| formula | theory | remark | eWF [eV] |
|---|---|---|---|
| interface between Sc3Sb and Al2O3 | ML-r2SCAN | a learned potential made the glass; this method failed a lab check | 3.38 |
| interface between Fe3Ta and Al2O3 | ML-r2SCAN | a learned potential made the glass; this method failed a lab check | 4.11 |
| interface between Sc3Al and SiO2 | ML-r2SCAN | a learned potential made the glass; this method failed a lab check | 3.42 |
| interface between RuY and HfO2 | ML-r2SCAN | a learned potential made the glass; this method failed a lab check | 3.35 |
| interface between BeRe and HfSiO4 | ML-r2SCAN | a learned potential made the glass; this method failed a lab check | 4.12 |
| Bi3Ir on amorphous SiO2 | ML-r2SCAN | a learned potential made the glass; this method failed a lab check | 3.93 |
| Sr3Mn on amorphous ZrO2 with 7 O/nm² between them | ML-r2SCAN | a learned potential made the glass; this method failed a lab check | 3.55 |
| Hf3Y on amorphous Al2O3 | ML-r2SCAN | a learned potential made the glass; this method failed a lab check | 3.48 |